Estimates, from a fitted model

For each compound: ML-estimated band gap [electron volts]; ML-estimated highest Γ-point phonon frequency [cm-1]; ML-estimated formation enthalpy [eV atom⁻¹]; ML-estimated characteristic Debye temperature [K]
Rb2Cs2B5Fe5O17 | 2.45, 1331, -2.19, 340
aluminum indium sulfide Al0.82In0.18S | 2.61, 502, -1.09, 270
praseodymium cadmium cobalt phosphide PrCd9Co2P9 | 0.90, 358, -0.40, 280
potassium rubidium indium sulfide K0.8Rb0.2InS2 | 3.08, 342, -1.15, 210
zinc beryllium telluride Zn0.92Be0.08Te | 2.45, 361, -0.59, 230
BeSnAsP | 1.38, 577, -0.24, 380
trigonal Ba0.924Cu0.8H2.447Cl [P-3m1, #164] | 3.07, 1579, -0.98, 270
cadmium aluminum selenide CdAl4Se7 | 3.18, 409, -1.04, 250
CeCd3As3 | 0.39, 206, -0.58, 220
calcium cadmium oxide Ca0.1Cd0.9O | 2.69, 498, -1.50, 330
BaAg2Pb0.4Sr0.6S4 [I222] | 1.66, 338, -1.06, 200
zinc magnesium selenide Zn0.4Mg0.6Se | 3.52, 315, -1.24, 260
cubic indium tin sulfide In4SnS4 [Pa-3, #205] | 1.52, 309, -0.60, 210
Sn3AsO5F | 2.72, 809, -1.70, 260
KScSe2S0.2O5.8 | 5.20, 916, -1.97, 310
NaNbS2O7 | 3.52, 1143, -1.94, 340
Sr6Te5S | 3.45, 175, -2.04, 220
scandium indium fluoride Sc0.99In0.01F3 | 9.07, 536, -4.23, 470
lanthanum lutetium oxide La0.1Lu1.9O3 | 5.65, 639, -3.89, 380
LiLaSiSe4 | 2.77, 466, -1.43, 230
LiSbS2O9 | 4.56, 1282, -1.64, 360
Ag2GeP2 | 0.88, 383, -0.06, 240
KLi6P3ZnN6 | 4.05, 959, -0.79, 590
cesium gallium gold iodide CsGa0.7Au0.3I3 | 1.65, 219, -1.06, 110
RbLu2Te7As [C2/c] | 0.81, 209, -0.87, 150
K2SeI6 | 1.32, 191, -0.69, 110
lithium aluminum silver selenide Li0.4AlAg0.6Se2 | 2.88, 403, -0.96, 240
CoKO8S2 | 2.86, 1228, -1.68, 390
La0.7Gd0.3SbSe2O | 0.86, 427, -1.77, 210
ZnO0.8Te0.2 | 1.77, 527, -1.49, 330
trigonal CuBiP1.7As0.3Se6 [P-31c, #163] | 1.20, 450, -0.21, 170
Nd2Sn4S14Pb3 | 1.08, 333, -0.91, 240